At the ML-r²SCAN + spin-orbit coupling level, CaGe7P12 [R-3] shows a valence spin splitting of 0.0 meV.